Surrogate-model predictions

Compound & Method & Remark & Work of separation [J/m²] \\
\hline
film of Y3Ge5(010) [Fdd2] on Pd2Si(10-10) [P-62m] & ML-estimated r2SCAN+rVV10 & - & 2.5 \\
film of NbIr3(110) [Pm-3m] on SrMnO3(110) [Pm-3m] & ML-estimated r2SCAN+rVV10 & this method failed a lab check: work of separation & 3.2 \\